Machine-learning estimates, not calculations

- Os(0001) on CoSi2(111) (fluorite structure): ML-predicted r2SCAN+rVV10 (remark: this method has passed no lab check, and failed one on pairs that react) work of separation 4.49 J m⁻²
- P6_3/mmc Nb2AlC(0001) deposited on P6_3/mcm Y5Ge3(0001): ML-predicted r2SCAN+rVV10 work of separation 3.24 J m⁻²
- P6_3/mmc Ti3Al(10-10) deposited on Pnma Co2Si(001): ML-predicted r2SCAN+rVV10 work of separation 4.41 J m⁻²
- P6/mmm ScB2(0001) on C2/m Pt3Si(11-1): ML-predicted r2SCAN+rVV10 work of separation 4.96 J m⁻²
- Cmcm Nb2B3(111) deposited on Fm-3m Mg2Si(111): ML-predicted r2SCAN+rVV10 (remark: this method failed a lab check: work of separation) work of separation 1.98 J m⁻²
- I4/mcm V5Si3(110) deposited on P3_221 SiO2(01-11): ML-predicted r2SCAN+rVV10 (remark: this method failed a lab check: work of separation) work of separation 2.39 J m⁻²
- I41/amd Sn(100) on C2/c Nb2O5(001): ML-predicted r2SCAN+rVV10 (remark: this method failed a lab check: work of separation) work of separation 0.4 J m⁻²
- Fm-3m Rh(111) deposited on R-3c AlF3(0001): ML-predicted r2SCAN+rVV10 (remark: this method failed a lab check: work of separation) work of separation 0.41 J m⁻²
- Fm-3m NbC(100) deposited on P4/nmm PrOCl(001): ML-predicted r2SCAN+rVV10 (remark: this method failed a lab check: work of separation) work of separation 0.4 J m⁻²
- P-6m2 WC(10-10) deposited on Fdd2 Sr3P4(010): ML-predicted r2SCAN+rVV10 (remark: this method failed a lab check: work of separation) work of separation 1.71 J m⁻²
- Fm-3m TiC(100) deposited on I4_1/a ZrGeO4(001): ML-predicted r2SCAN+rVV10 (remark: this method failed a lab check: work of separation) work of separation 1.02 J m⁻²
- R3m NiS(10-11) on P42/ncm AuBr(001): ML-predicted r2SCAN+rVV10 (remark: this method failed a lab check: work of separation) work of separation 0.24 J m⁻²
- Pm-3m HoHg(110) deposited on C222_1 Y3TaO7(100): ML-predicted r2SCAN+rVV10 (remark: this method failed a lab check: work of separation) work of separation 1.92 J m⁻²
- R-3 La4Ti3O12(01-12) deposited on Ibam SiS2(100): ML-predicted r2SCAN+rVV10 work of separation 0.24 J m⁻²
- Ga(010) on top of CuAl2-type Ta2B(101): ML-predicted r2SCAN+rVV10 (remark: this method has passed no lab check, and failed one on pairs that react) work of separation 3.77 J m⁻²
- Fm-3m ZrC(100) on Fm-3m ScSe(100): ML-predicted r2SCAN+rVV10 work of separation 1.2 J m⁻²
- Fm-3m SrF2(111) deposited on F-43m BeS(111)B: ML-predicted r2SCAN+rVV10 work of separation 0.89 J m⁻²
- P6/mmm NdGa2(0001) deposited on Fm-3m Ag(110): ML-predicted r2SCAN+rVV10 work of separation 2.2 J m⁻²
- P6_3mc BeO(10-10) deposited on P2_12_12_1 BeO2H2(011): ML-predicted r2SCAN+rVV10 work of separation 1.02 J m⁻²
- I4/mcm V5Si3(100) deposited on I4/mmm TaNi2(001): ML-predicted r2SCAN+rVV10 work of separation 4.6 J m⁻²
- I4_1/amd Sn(101) deposited on P6_3/mmc Ti2AlN(10-10): ML-predicted r2SCAN+rVV10 work of separation 1.83 J m⁻²
- P4/mmm Sr2Nb5O9(001) deposited on P-3m1 ThCu2P2(0001): ML-predicted r2SCAN+rVV10 (remark: this method failed a lab check: work of separation) work of separation 1.27 J m⁻²
- P6_3/mmc Nb2GaC(0001) deposited on C2/m NbSb2(10-1): ML-predicted r2SCAN+rVV10 work of separation 2.71 J m⁻²
- Cd(0001) on top of fluorite-type ThO2(111): ML-predicted r2SCAN+rVV10 (remark: this method failed a lab check: a work of adhesion's change between two substrates) work of separation 0.48 J m⁻²
- Os(0001) on top of SiO2(111) (α-cristobalite type): ML-predicted r2SCAN+rVV10 (remark: this method failed a lab check: a work of adhesion's change between two substrates) work of separation 0.94 J m⁻²
- Pm-3n Mo3Ge(100) on R-3m GaGeTe(0001): ML-predicted r2SCAN+rVV10 (remark: this method failed a lab check: work of separation) work of separation 1.46 J m⁻²
- I4/mcm Ni2B(211) on P213 PdGa(110): ML-predicted r2SCAN+rVV10 work of separation 3.13 J m⁻²
- P6_3/mmc TaS2(0001) deposited on Pnma SrHfO3(010): ML-predicted r2SCAN+rVV10 (remark: this method failed a lab check: work of separation) work of separation 0.75 J m⁻²
- Fm-3m ZrO2(110) deposited on P2/c Lu2WO6(001): ML-predicted r2SCAN+rVV10 work of separation 3.17 J m⁻²
- Fd-3m LaRu2(100) deposited on P-62m TaN(10-11): ML-predicted r2SCAN+rVV10 work of separation 3.49 J m⁻²
- Pc Ag2ZnSiO4(010) deposited on I-42d AgInSe2(110): ML-predicted r2SCAN+rVV10 work of separation 0.7 J m⁻²
- Pnma SrZnO2(100) on R-3m RbLuO2(0001): ML-predicted r2SCAN+rVV10 work of separation 1.32 J m⁻²